ordered In0.5Ga0.5S in P2/m, #10, (110)-oriented surface by ML-r2SCAN+rVV10 → VBM depth below vacuum 6.00 eV
MgInGa2GeAs5 in Cmmm, #65, (010)-oriented surface by ML-DFT (r2SCAN) → VBM depth below vacuum 4.90 eV
K3Cu3As2S6 in I-43m, (110) surface by ML-DFT (r2SCAN) → VBM depth below vacuum 4.13 eV
K2B12F12 in C2/c, (11-1) surface by ML-r2SCAN+rVV10 → VBM depth below vacuum 6.48 eV
Mg4FeS5 in R-3m, #166, (0001)-oriented surface by ML-r2SCAN+rVV10 → VBM depth below vacuum 4.76 eV
BaHfP2 in I-42d, #122, (110)-oriented surface by ML-DFT (r2SCAN) → VBM depth below vacuum 4.19 eV
Sr2As7S in P213, (520) surface by ML-DFT (r2SCAN) → VBM depth below vacuum 4.62 eV
YB3Te6 in P2_13, #198, (201)-oriented surface by ML-r2SCAN+rVV10 → VBM depth below vacuum 5.31 eV